# Approximate values from a learned model for real and hypothetical materials

Pm-3m CuAu3(110) on Fm-3m TiC(100)
functional: ML-r2SCAN+rVV10
remark: this method failed a lab check
work of separation W$_{sep}$: 2.29 J/m²

SrCl$_2$(110)/hexagonal GaN(11$\bar{2}$0)
functional: ML-r2SCAN+rVV10
remark: this method failed a lab check
work of separation W$_{sep}$: 0.58 J/m²

Fd-3m LaRu2(100) on I4/mmm CaO2(001)
functional: ML-r2SCAN+rVV10 with HSE06 band edges
remark: this method failed a lab check
n-type SBH: 2.07 eV

In$_7$SiIrO$_8$ in F$\bar{4}$3m, no. 216
functional: ML-HSE06
high-frequency dielectric constant: 6.11

AlFeS$_3$ in P2$_1$/m, no. 11
functional: ML-r2SCAN+rVV10
predicted bandgap: 0.56 eV

PbHfO$_3$/Sr$_{0.5}$Pb$_{0.5}$SnO$_3$ heterojunction (substrate: Ca$_{0.5}$Pb$_{0.5}$SnO$_3$(001))
functional: an ML model of a dielectric-dependent hybrid + SOC
remark: this method failed a lab check
barrier height for electrons going from the first layer to the second layer: -0.38 eV

MgZnAl$_6$(100) in Amm2, no. 38
functional: an ML model of the study of adsorption in HSE06 (starting from r2SCAN's structures)
ΔE_Cl* (HSE06): -1.27 eV

WMn$_8$Ru$_3$ in P3m1, no. 156
functional: ML-r2SCAN
predicted bandgap: 0.00 eV

Ba2SrPuO6 in P21/c
functional: ML-HSE06
high-frequency dielectric constant: 3.88

Ga$_3$InP$_4$ in P$\bar{4}$3m, no. 215
functional: ML-r2SCAN
high-frequency dielectric constant: 9.5

InTaO$_4$ in C2/m, no. 12
functional: ML-r2SCAN
ε(0): 13.5

Zn$_{11}$IrP$_4$(100) in P1, no. 1
functional: ML-RPBE
RPBE-calculated nitrogen adsorption energy ΔE_N*: 0.65 eV